Surrogate-model predictions

| Crystal | Functional | Remark | Work of separation [J/m²] |
|---|---|---|---|
| cubic ScSe(100) grown on orthorhombic BaSiN2(010) | ML-estimated r2SCAN+rVV10 | this method failed a lab check: work of separation | 0.38 |
| Pd(111) bonded to RuB2(110) | ML-estimated r2SCAN+rVV10 | this method has passed no lab check, and failed one on pairs that react | 4.22 |
| P63/mmc Zn(0001) on P42/mnm SnO2(100) | ML-estimated r2SCAN+rVV10 | this method failed a lab check: work of separation | 0.89 |
| P2/c MgWO4(110) on Fm-3m MgS(100) | ML-estimated r2SCAN+rVV10 | - | 0.89 |
| tetragonal InBi(001) grown on cubic HoTe(100) | ML-estimated r2SCAN+rVV10 | - | 0.7 |
| hexagonal Hf2S(10-12) grown on cubic LaTe(100) | ML-estimated r2SCAN+rVV10 | - | 1.6 |
| orthorhombic LaGaO3(100) grown on rhombohedral MgTiO3(01-12) | ML-estimated r2SCAN+rVV10 | - | 1.21 |
| orthorhombic SrSi6N8(010) grown on rhombohedral RbDyS2(0001) | ML-estimated r2SCAN+rVV10 | - | 0.27 |
| Be(0001) bonded to PbO(001) | ML-estimated r2SCAN+rVV10 | this method failed a lab check: a work of adhesion's change between two substrates | 0.41 |
| orthorhombic HfSi2(001) grown on cubic ThN(111) | ML-estimated r2SCAN+rVV10 | - | 2.78 |
| Sc(0001) bonded to MgTiO3(0001) | ML-estimated r2SCAN+rVV10 | this method failed a lab check: a work of adhesion's change between two substrates | 2.63 |
| orthorhombic Zr2Se(100) grown on orthorhombic Nb5B6(010) | ML-estimated r2SCAN+rVV10 | - | 2.82 |